# Machine-learning estimates for real and hypothetical materials (not simulated directly)

formula & space group & case & theory & remark & result \\
\hline
In & I4/mmm, tetragonal & dilute Ni solute & ML-r2SCAN & - & heat of solution ΔH_sol from the pure element 0.9 eV \\
B32Nb50W18 metallic glass & - & - & ML-r2SCAN & a learned potential made the glass & volumetric mass density 9.7 g/cm3 \\